Rough figures, taken from calculations and perturbed at random

{"formula": "beta-Si3N4", "sg": "P63/m", "case": "C on N's site next to a vacancy of N", "xc": "approximate HSE", "transition level below conduction band (-1/-2) [eV]": 2.01}
{"formula": "monoclinic HfO₂", "case": "(Al_Hf–Al_Hf) defect complex", "xc": "approximate HSE", "remark": "the host may rearrange around Al_Hf–Al_Hf(+2); a lower state of Al_Hf–Al_Hf(+2) may be missing", "transition level below conduction band (+2/0) [eV]": 5.08}